Estimates, from a fitted model

# room-temperature ML-estimated mean atomic volume for K2VH2NCl5
value = '22.3 Å^3'
The ML-estimated band gap of MnCo(FeO3)2 at room temperature is 1.9 electron-volts.
The ML-estimated energy of formation of Fe13Ge4 is -0.21 eV atom⁻¹.
For comparison, KRb2NdF6 has an ML-estimated mean atomic volume of 21 Å³/atom.